Machine-learning estimates for known or invented materials:

Calculations on a Se-on-Te antisite in ordered ZnTe₀.₅Se₀.₅ in P3m1 (at the allowed chemical potentials that minimize its formation energy) with ML-r2SCAN+rVV10 with HSE06 band edges (remark: further charges may be stable) yield a defect formation enthalpy with the Fermi energy at midgap of -0.1 eV.